# Surrogate-model predictions for possibly hypothetical materials

* monoclinic Si2O3Cl2(11-1) slab [C2, #5], from the bulk band edges: ML-r2SCAN meta-GGA VBM depth below vacuum 8.93 eV
* orthorhombic EuPtNi2 [Cmcm, #63]: ML-r2SCAN meta-GGA ω_p 3.07 eV
* tetragonal B2SeS2 [I-4, #82]: ML-HSE06 hybrid DFT predicted band gap 3.02 eV
* orthorhombic NdInO3 [Cmc21, #36]: ML-r2SCAN meta-GGA optical dielectric constant 4.29
* amorphous Ga34Sn26In20Si20 oxide: ML-r2SCAN+rVV10 (remark: a learned potential made the glass) elastic modulus (E) 105 GPa
* orthorhombic Cs2VF6 [Cmcm, #63]: ML-r2SCAN+U+rVV10 predicted band gap 1.60 eV
* rhombohedral InGa2AlO6(2-1-13) slab [R3, #146]: ML-r2SCAN meta-GGA VBM depth below vacuum 6.74 eV
* tetragonal La4In3Sn9Pt4 [P4/mmm, #123]: ML-r2SCAN meta-GGA electron-phonon resistivity at 300 K 51 μΩ·cm